Estimates, from a fitted model

Columns: ML-estimated enthalpy of formation [eV/atom]; ML-estimated volume per atom [Å³]; ML-estimated total thermal conductivity [W/(cm K)]
Cl<sub>2</sub>HLi, -1.39, 17.96, 0.0175
Ti2In, -0.22, 18.37, 0.086
BaCaO₃, -2.61, 15.77, 0.0196
La7Y5O18, -3.83, 15.93, 0.0293
Tl2GeS2Se, -0.43, 27.3, 0.00442
K<sub>2</sub>O<sub>3</sub>, -1.09, 17.85, 0.0170
CoCuPd<sub>2</sub>, -0.08, 13.26, 0.81
I<sub>4</sub>W, -0.18, 36.1, 0.0134
C3O8, -0.36, 13.84, 0.0438
Zn<sub>0.6</sub>In<sub>1.4</sub>O<sub>3</sub>, -1.88, 12.49, 0.114
NaLa6ReSe3O22, -2.58, 14.26, 0.0224
Al<sub>5</sub>Ir<sub>3</sub>, -0.87, 14.44, 0.325
La10Ti5Ga4O26, -3.33, 12.97, 0.0221
GdPd<sub>2</sub> (Fd-3m, #227), -0.85, 18.36, 0.162
Cs3CdBiBr2Cl6, -1.66, 33.5, 0.00265
Ge<sub>2</sub>OV<sub>2</sub>, -0.95, 13.98, 0.0468
Al<sub>9</sub>NdPt<sub>3</sub>, -0.78, 17.19, 0.251
barium phosphide, -1.18, 34.8, 0.0098
HfSnTe3, -0.68, 31.0, 0.0088
Cu2Pb, 0.09, 16.64, 0.363
HfO<sub>4</sub>Sr<sub>2</sub>, -3.54, 14.94, 0.0299
As<sub>3</sub>O<sub>5</sub>, -1.37, 15.73, 0.0244
IrSb (Pm-3m, #221), -0.31, 18.78, 0.277
sodium plumbite, -1.40, 17.03, 0.0210